Estimated by a model fitted to DFT

crystal & functional & remark & work of separation [J m-2] \\
\hline
rutile IrO2(101)/tetragonal FePt(001) interface & surrogate r²SCAN+rVV10 & - & 4.04 \\
cubic LaH2(111)/hexagonal CdS(10-10) interface & surrogate r²SCAN+rVV10 & this method failed a lab check: work of separation & 1.29 \\
fcc Pd(111)/C15 MgCu2(111) interface & surrogate r²SCAN+rVV10 & - & 4.14 \\
Pm-3m ScPt(110) on Fddd InOF(011) & surrogate r²SCAN+rVV10 & this method failed a lab check: work of separation & 2.13 \\
hexagonal Pt2Si3(10-10)/orthorhombic PbZrO3(100) interface & surrogate r²SCAN+rVV10 & this method failed a lab check: work of separation & 1.21 \\
Pm-3m ZrRu(100) on P4/nmm LaOCl(001) & surrogate r²SCAN+rVV10 & this method failed a lab check: work of separation & 0.99 \\
zircon-type GdVO4(100)/zircon-type TbVO4(100) interface & surrogate r²SCAN+rVV10 & - & 1.54 \\
hexagonal WC(10-10)/trigonal Ti2O(10-10) interface & surrogate r²SCAN+rVV10 & - & 6.1 \\
hexagonal Y5Ge3(0001)/MAX-phase V2GaC(0001) interface & surrogate r²SCAN+rVV10 & - & 3.32 \\
Pm-3m ZrRu(100) on P-3m1 Ta2C(10-10) & surrogate r²SCAN+rVV10 & - & 6.11 \\
orthorhombic AlInN2(100) [wurtzite (11-20)]/tetragonal Sr3Ti2O7(001) interface & surrogate r²SCAN+rVV10 & - & 2.41 \\
VSi2(11−21) (C40 structure)/Au(111) interface & surrogate r²SCAN+rVV10 & this method has passed no lab check, and failed one on pairs that react & 2.61 \\
trigonal Ta2C(0001)/cubic SiGe(110) interface & surrogate r²SCAN+rVV10 & this method failed a lab check: work of separation & 4.02 \\
β′-NbRu(101)/chalcopyrite CuInTe2(110) interface & surrogate r²SCAN+rVV10 & this method failed a lab check: work of separation & 2.13 \\
cubic CsAu(110)/rock-salt NiO(100) interface & surrogate r²SCAN+rVV10 & - & 0.6 \\
tetragonal NbP(001)/hexagonal Nb2AlC(10-10) interface & surrogate r²SCAN+rVV10 & - & 2.97 \\